# Learned estimates of DFT results for possibly hypothetical materials

[ML-r2SCAN meta-GGA] Ge1 Li1 Se1 (space group P-3m1, trigonal), Li and Ge on each other's sites, charge: 0: antisite pair formation energy (nearby sites) = 1.47 eV
[ML-r2SCAN+rVV10] Al1 Au1 Ba1 (space group P213, cubic): enthalpy of formation = -0.67 eV per atom
[ML-HSE06 hybrid DFT] Ba1 F2 Ni1 O4 V1 (space group P21/c, monoclinic): clamped-ion dielectric permittivity ε(∞) = 4.06
[ML-r2SCAN meta-GGA] Cd2 I2 Se1 (space group P-3m1, trigonal): bulk modulus K = 20.0 GPa
[ML-r2SCAN meta-GGA] As2 Ti1 Y2 (space group Ibam, orthorhombic): bulk modulus K = 90 GPa
[ML-HSE06 hybrid DFT] Cl1 K1 Mo1 O5 P1 (space group P4/nmm, tetragonal): clamped-ion dielectric permittivity ε(∞) = 2.84
[ML-r2SCAN meta-GGA] Rh5 Se2 Si3 Sr2 Te3 (space group P63mc, hexagonal): enthalpy of formation = -0.92 eV per atom
[ML-r2SCAN with HSE06's shift] melt-quenched amorphous ZrO0.51N0.99 (remark: a learned potential made the glass; this method failed a lab check): predicted optical gap E_opt from Tauc extrapolation = 2.75 eV
[ML-r2SCAN with HSE06 band edges] Au2 O11 S4 (space group C2/c, monoclinic), substitutional N impurity at the O site (remark: further charges may be stable): E(-1/0) - E_VBM = 1.87 eV
[ML-HSE06 hybrid DFT] ordered Cd0.5Zn0.5Te (space group P-31c, trigonal), native Cd interstitial (remark: further charges may be stable): E(0/+1) - E_VBM = 1.02 eV
[ML-r2SCAN+D3] a-Ga86Sb14 (remark: a learned potential made the glass): ΔE_form = -0.41 eV per atom
[ML-r2SCAN meta-GGA] Rh3Mg3Zn2 (space group R3m): plasma frequency = 4.70 eV
[ML-r2SCAN meta-GGA] TiLaAuZn (space group Pmmm): enthalpy of formation = -0.38 eV per atom
[ML-r2SCAN+rVV10 with HSE06 band edges] MgCl2(0001) on PbSb2O6(10-11): barrier height for holes going from MgCl2 to PbSb2O6 = -1.64 eV
[ML-GGA-PBEsol] Y2Ni4IrGa3 (space group P-4m2), (116) surface: surface energy σ = 1.66 J/m2
[ML-GGA-PBEsol] Ge1 K1 S6 Sc3 (space group P1, triclinic): modulus of rigidity (G) = 23.4 GPa
[ML-r2SCAN+rVV10] In(101) deposited on V2O5(001) (remark: this method failed a lab check): reversible work per unit area to separate the interface into two free surfaces = 0.87 J/m2
[ML-r2SCAN meta-GGA] ScZr2Cu3 (space group P4/mmm): bulk modulus K = 113 GPa
[ML-r2SCAN meta-GGA] Sc1 Sn2(20-21) slab (space group P6222, hexagonal): surface energy σ = 0.86 J/m2
[ML-r2SCAN meta-GGA] Mg2 S1 Se2 Zn1 (space group Cmc21, orthorhombic): ε_s = 7.4
[ML-r2SCAN+U, with HSE06's ε∞] LiNiSbO4 (space group P4122): ε_s = 7.9
[ML-DD-RSH-CAM] BaDy2Te4 (space group Pnma), Te vacancy (remark: further charges may be stable; 4f levels left out): E(-1/0) - E_VBM = 1.85 eV
[ML-r2SCAN meta-GGA] As1 La1 Ti1 (space group P4/nmm, tetragonal), As and La on each other's sites, charge: 0: antisite pair formation energy (nearby sites) = 4.83 eV
[ML-r2SCAN+rVV10] amorphous Se53Sr25Nb17Al5 oxide (remark: a learned potential made the glass): per-atom formation energy = -2.05 eV per atom
[ML-r2SCAN+rVV10] As2 Au2 Ba1 La1(201) slab (space group Pnnm, orthorhombic): surface energy σ = 0.89 J/m2
[ML-r2SCAN meta-GGA] Ca7 Mo8 O32 Zn1 (space group P1, triclinic): enthalpy of formation = -2.64 eV per atom
[ML-r2SCAN+rVV10 with HSE06 band edges] KLaTe2(10-14) on NaCl(110): barrier height for holes going from KLaTe2 to NaCl = 3.36 eV
[ML-r2SCAN meta-GGA] Bi1 Mn1 O3 (space group P21/c, monoclinic): clamped-ion dielectric permittivity ε(∞) = 8.7
[ML-HSE06 hybrid DFT] Ge12 Mn1 Ni3 Ru2 Si6 (space group Pm-3m, cubic): predicted band gap = 0.00 eV
[ML-HSE06 + spin-orbit coupling] In0.0625Ga0.9375As/In0.125Al0.125Ga0.75P heterostructure, strained to GaAs0.1875P0.8125 (001) (remark: this method failed a lab check): barrier height for electrons going from In0.0625Ga0.9375As to In0.125Al0.125Ga0.75P = 0.12 eV
[ML-r2SCAN meta-GGA] Mn3 Pt4 Zn1 (space group Pmmm, orthorhombic): bulk modulus K = 183 GPa
[ML-r2SCAN+rVV10 with HSE06 band edges] P-3m1 Ta2C(0001) on Imma Zn2SnO4(010) [spinel (110)] (remark: this method failed a lab check): n-type SBH = -0.08 eV